Machine-learning estimates, not calculations

## rutile GeO2 (P4_2/mnm, #136), vanadium interstitial migration, +2 charge state
surrogate r2SCAN results
migration barrier: 1.06 eV

## C (Fd-3m), I_C-V_C pair carrying total charge 0, diamond-cubic
surrogate r2SCAN results
diffusion barrier: 9.72 eV

## Sc2O3, diffusing Br interstitials in the -1 charge state, bixbyite
ML-estimated r2SCAN results
migration barrier: 1.66 eV

## BN, interstitially diffusing Ca with charge +2, zinc-blende
ML-estimated r2SCAN results
migration barrier: 1.96 eV

## SiC (P63mc), interstitial Mo diffusion, 4H, charge +2
surrogate HSE06 results
activation energy for migration: 3.36 eV

## GaP, -1 state of diffusing N interstitials, zinc-blende
ML-r2SCAN results
migration energy: 1.42 eV

## Al2O3, vacancy-mediated W_Al (V_Al partner) carrying total charge -2, corundum
ML-r2SCAN results
diffusion barrier: 2.94 eV

## SnO2, interstitial Mo atoms in the +1 charge state, rutile
ML-predicted HSE06 results
kinetic barrier to long-range diffusion: 0.99 eV